Q: What does ML-r2SCAN+rVV10 give for Ba3Be2InTe2As3 (P6_3/m, no. 176)?
A: The isotopically pure average lattice thermal conductivity at 300 K (r2SCAN, BTE) is 1.65 W/mK.

Q: What does ML-r2SCAN+U give for Mn2PO6 (P-3, no. 147) (at T = 300 K)?
A: The lattice thermal conductivity κ_l in the absence of isotopic disorder is 10.2 W/mK.

Q: What does ML-r2SCAN+rVV10 give for LiInP2Se6 (C2, no. 5) (at T = 300 K)?
A: The lattice thermal conductivity κ_l in the absence of isotopic disorder is 1.52 W/mK.

Task: estimate the ML-r²SCAN result for LiGe2N3 (Cmc2_1, no. 36) (at T = 300 K).
Answer: lattice thermal conductivity κ_l in the absence of isotopic disorder 57 W/mK

Q: What does ML-r²SCAN give for MnZn3Te4 (Cm, no. 8) (at T = 300 K)?
A: The lattice thermal conductivity κ_l in the absence of isotopic disorder is 11.0 W/mK.

Q: What does ML-r²SCAN give for K6LuSbN6O18F6 (C2/m, no. 12) (at T = 300 K)?
A: The lattice thermal conductivity κ_l in the absence of isotopic disorder is 0.59 W/mK.

Task: estimate the ML-r2SCAN+rVV10 result for Si2TeS2 (Cc) (temperature: 300).
Answer: isotopically pure average lattice thermal conductivity at 300 K (r2SCAN, BTE) 0.89 W/mK

Q: What does ML-r²SCAN give for Sr4TiN4 (P-1, no. 2) (at T = 300 K)?
A: The lattice thermal conductivity κ_l in the absence of isotopic disorder is 2.47 W/mK.

Q: What does ML-r²SCAN give for ZnAl2SnN4 (P-42m, no. 111) (temperature: 300)?
A: The isotopically pure average lattice thermal conductivity at 300 K (r2SCAN, BTE) is 74 W/mK.

Q: What does ML-r2SCAN+rVV10 give for NbBr4 (C2/m, no. 12)?
A: The isotopically pure average lattice thermal conductivity at 300 K (r2SCAN, BTE) is 1.86 W/mK.

Task: estimate the ML-r²SCAN result for Ca4MnO5 (I4/m, no. 87) (at T = 300 K).
Answer: lattice thermal conductivity κ_l in the absence of isotopic disorder 5.3 W/mK

Task: estimate the ML-r2SCAN+rVV10 result for LiGdSi2N4 (Pc, no. 7).
Answer: isotopically pure average lattice thermal conductivity at 300 K (r2SCAN, BTE) 9.6 W/mK

Q: What does ML-r2SCAN+rVV10 give for Li2CdSiTe4 (P-1, no. 2) (at T = 300 K)?
A: The lattice thermal conductivity κ_l in the absence of isotopic disorder is 1.79 W/mK.

Q: What does ML-r²SCAN give for ReCu3O2(SeO3)2Cl (Pmmn, no. 59) (at T = 300 K)?
A: The lattice thermal conductivity κ_l in the absence of isotopic disorder is 1.33 W/mK.

Task: estimate the ML-r²SCAN result for Li2ZrF6 (C2/c, no. 15) (at T = 300 K).
Answer: lattice thermal conductivity κ_l in the absence of isotopic disorder 2.81 W/mK

Q: What does ML-r²SCAN give for CuGaIn4Se8 (P-42m)?
A: The isotopically pure average lattice thermal conductivity at 300 K (r2SCAN, BTE) is 3.5 W/mK.